Compound & Symmetry & Theory & P-wave velocity V$_{P}$ [km s⁻¹] \\
\hline
WFeBeB$_{2}$ & No. 123 & ML-r²SCAN & 7.06 \\
Zn$_{2}$O(SO$_{4}$) & No. 12 & ML-r²SCAN & 4.89 \\
Pd3Pt3Au2 & C2/m & ML-r²SCAN & 3.92 \\
LaMg$_{2}$ & No. 227 & ML-r²SCAN & 4.13 \\
Ni$_{4}$Zn$_{3}$Al & No. 139 & ML-r²SCAN & 5.67 \\
DyTmTeO$_{6}$ & No. 163 & ML-r²SCAN & 5.69 \\
Ba$_{2}$CeMoO$_{6}$ & No. 87 & ML-r2SCAN+U & 5.67 \\
HoMnNiCa$_{2}$ & No. 119 & ML-r²SCAN & 3.72 \\